Estimates for ideal, clean interfaces

formula & functional & separation work [J m-2] \\
\hline
film of Cmcm ZrSi₂ (010) on Fd3̄m LaRu₂ (110) & ML-r²SCAN+rVV10 & 4.8 \\
film of Fm3̄m Ir (100) on P6̄m2 WC (101̄1) & ML-r²SCAN+rVV10 & 6.1 \\
film of Fm3̄m Ca (110) on Pm3̄m HoMg (100) & ML-r²SCAN+rVV10 & 1.4 \\
film of P6₃/mmc InSe (0001) on I4₁/a SrZnF₄ (101) & ML-r²SCAN+rVV10 & 0.3 \\